1. Ni1 Y1 Zn11 (space group C2/m, no. 12): ML-DFT-r2SCAN ω_p 5.21 eV
2. Gd4Ni3Bi8 (space group P-42m): ML-r2SCAN, from the Fermi surface mean plasma frequency 3.88 eV